Ga0.6B0.4O1.5 glass; ML-r²SCAN+rVV10 (remark: a learned potential made the glass); material density 3.99 g/cm^3
As41Ge25Sb13Te21 glass; ML-r²SCAN+rVV10 (remark: a learned potential made the glass); material density 5.36 g/cm^3
amorphous Si63Al28Ni9 oxynitride with 17% N; ML-r²SCAN+rVV10 (remark: a learned potential made the glass); material density 2.76 g/cm^3
Si0.64Y0.22B0.14O1.82 glass; ML-r²SCAN+rVV10 (remark: a learned potential made the glass); material density 2.93 g/cm^3
P0.89Si0.06Al0.05O2.42 glass; ML-r²SCAN+rVV10 (remark: a learned potential made the glass); material density 2.52 g/cm^3
B0.51Li0.4Si0.09O1.145 glass; ML-r²SCAN+rVV10 (remark: a learned potential made the glass); material density 2.17 g/cm^3
In0.59Si0.29P0.12O1.765 glass; ML-r²SCAN+rVV10 (remark: a learned potential made the glass); material density 4.99 g/cm^3
Si0.56Ba0.32La0.12O1.62 glass; ML-r²SCAN+rVV10 (remark: a learned potential made the glass); material density 4.12 g/cm^3
As18S74Se8 glass; ML-r²SCAN+rVV10 (remark: a learned potential made the glass); material density 2.63 g/cm^3
Ti0.62Zn0.2Nb0.18O1.89 glass; ML-r²SCAN+rVV10 (remark: a learned potential made the glass); material density 4.38 g/cm^3
amorphous Si53Ti47 oxide; ML-r²SCAN+rVV10 (remark: a learned potential made the glass); material density 2.81 g/cm^3
Zn0.63Al0.2Hf0.11Ge0.06O1.27 glass; ML-r²SCAN+rVV10 (remark: a learned potential made the glass); material density 5.58 g/cm^3
B0.44Al0.29Si0.19Y0.08O1.595 glass; ML-r²SCAN+rVV10 (remark: a learned potential made the glass); material density 2.60 g/cm^3
Hf0.62Al0.26Sr0.12O1.75 glass; ML-r²SCAN+rVV10 (remark: a learned potential made the glass); material density 7.48 g/cm^3
Te0.61Ta0.29Si0.06Hf0.04O2.145 glass; ML-r²SCAN+rVV10 (remark: a learned potential made the glass); material density 6.05 g/cm^3
amorphous Si91Ta9 oxide; ML-r²SCAN+rVV10 (remark: a learned potential made the glass); material density 2.69 g/cm^3
Sn0.63Al0.27Zn0.1O1.765 glass; ML-r²SCAN+rVV10 (remark: a learned potential made the glass); material density 5.83 g/cm^3
Zn0.57Ga0.16Mg0.14In0.13O1.145 glass; ML-r²SCAN+rVV10 (remark: a learned potential made the glass); material density 5.38 g/cm^3
melt-quenched amorphous Hf–Ge–P–O (23.9 at.% Hf, 5.2 at.% Ge, 3.6 at.% P and 67.3 at.% O); ML-r²SCAN+rVV10 (remark: a learned potential made the glass); material density 7.65 g/cm^3
Hf8Te92 glass; ML-r²SCAN+rVV10 (remark: a learned potential made the glass); material density 5.87 g/cm^3
Pb0.43Lu0.32Al0.25O1.285 glass; ML-r²SCAN+rVV10 (remark: a learned potential made the glass); material density 7.72 g/cm^3
amorphous Si68La32 oxide; ML-r²SCAN+rVV10 (remark: a learned potential made the glass); material density 3.81 g/cm^3
Zn0.79Ga0.13Hf0.08O1.145 glass; ML-r²SCAN+rVV10 (remark: a learned potential made the glass); material density 5.96 g/cm^3
Si0.55Ge0.33B0.12O1.94 glass; ML-r²SCAN+rVV10 (remark: a learned potential made the glass); material density 2.67 g/cm^3